Estimated by a model fitted to DFT

Formula; Theory; Work of separation [J m-2]
Ta₂GaC(0001) grown on Pt₂Te₃(0001); ML-r2SCAN+rVV10; 2.14
Nb(111) grown on Co₂AlSi₂(0001); ML-r2SCAN+rVV10; 4.41
KLaTe₂(101̄1) grown on InPS₄(100); ML-r2SCAN+rVV10; 0.2
ZrSiS(001) grown on YAg(111); ML-r2SCAN+rVV10; 1.5